According to ML-GW (G0W0 from r2SCAN), cubic Ce2Si (space group Fm-3m) has a predicted lowest direct energy gap with spin–orbit effects of 0.74 eV.
According to ML-r2SCAN, monoclinic Sb2ScBiS6 (space group P2_1/c) (at 300 kelvin) has a frequency at which the normalised accumulated lattice thermal conductivity reaches 90% of 132 cm-1.
According to ML-r2SCAN, tetragonal Y5IrSe4 (space group I4/m) has a single-crystal elastic constant C13 of 37 GPa.
At the ML-GW (G0W0 from r2SCAN) level, rhombohedral Be3SnTe4 (space group R3) shows a predicted smallest direct gap of 2.03 eV.